Estimates, from a fitted model

# ML-estimated average atomic volume [Å³]; ML-estimated highest zone-center phonon frequency [cm⁻¹]; ML-estimated Debye temperature [K]; ML-estimated enthalpy of formation from the elements [eV per atom]; ML-estimated bulk modulus B [gigapascals]
Na3Li2.55Rb0.45Co2F12 | 12.03 621 400 -2.75 46.7
Ba5H11PO6 | 14.15 2555 270 -1.53 32.0
CsTi2GeH3O8 [Cccm] | 12.64 2137 380 -2.24 54
ScSn3 | 23.8 178 210 -0.45 61
ClVO2 | 16.41 962 300 -2.02 27.1
Cl3Ge7H6Si | 19.82 1745 220 -0.21 16.9
Ga2P3H6Pd3O9 | 12.12 2492 300 -1.48 38.5
SrNiSn [Pnma] | 24.2 195 240 -0.48 55